Estimated by a model fitted to DFT

crystal; symmetry; case; theory; result
α-Al2O3; -; 1NN complex of Be substituting for Al with one La atom in place of a host Al atom; ML-HSE06; charge-conserving binding energy for Be_Al(+1) + La_Al(+1) → Be_Al–La_Al(+2) 1.05 eV
monoclinic HfO2; P21/c; substitutional cadmium on the hafnium sublattice paired with a vacancy on the oxygen site; ML-predicted HSE06; fixed-charge binding energy for Cd_Hf(0) + v_O(+2) → Cd_Hf–v_O(+2) 1.06 eV
wurtzite GaN; P63mc; 1NN complex of Ta substituting for Ga with one Na atom in an interstitial position; ML-predicted HSE06; energy released by the reaction Ta_Ga(+2) + Na_i(+1) → Ta_Ga–Na_i(+3) -0.83 eV
monoclinic ZrO2; -; single Y atom replacing Zr adjacent to an interstitial Cl atom; surrogate HSE06; complex binding energy, Y_Zr(0) + Cl_i(+2) → Y_Zr–Cl_i(+2) 0.89 eV
4H-SiC; -; interstitial Fe next to the In-on-C substitution; estimated HSE06; energy gain upon In_C(+1) + Fe_i(+1) → In_C–Fe_i(+2) 0.63 eV